Estimates for ideal, clean interfaces

film of Al (001) on C40-type NbSi2 (11−21) by surrogate r2SCAN+rVV10 (remark: this method has passed no lab check, and failed one on pairs that react) -> ideal work of separation (W_sep) 2.6 J m-2